Surrogate-model predictions

In(101)/ScRh3(100) interface by surrogate r2SCAN+rVV10 -> work of separation (WoS) 3.55 J m-2
AlSb(110)/HfSe3(001) interface by surrogate r2SCAN+rVV10 -> work of separation (WoS) 0.28 J m-2
Rh2P(111)/Si(110) interface by surrogate r2SCAN+rVV10 (remark: this method failed a lab check: work of separation) -> work of separation (WoS) 2.78 J m-2
Cu(100)/CuGaSe2(103) interface by surrogate r2SCAN+rVV10 (remark: this method failed a lab check: work of separation) -> work of separation (WoS) 1.73 J m-2
Mg(0001)/SmRh(111) interface by surrogate r2SCAN+rVV10 -> work of separation (WoS) 2.2 J m-2
KMgH3(110)/AgAlO2(10-10) interface by surrogate r2SCAN+rVV10 -> work of separation (WoS) 0.75 J m-2
Ce(001) on MgO(001) (rock salt structure) by surrogate r2SCAN+rVV10 (remark: this method failed a lab check: a work of adhesion's change between two substrates) -> interfacial cleavage energy 0.77 J m-2
Re(0001) bonded to anti-CdI2-structured Ta2C(01−12) by surrogate r2SCAN+rVV10 (remark: this method has passed no lab check, and failed one on pairs that react) -> interfacial cleavage energy 4.36 J m-2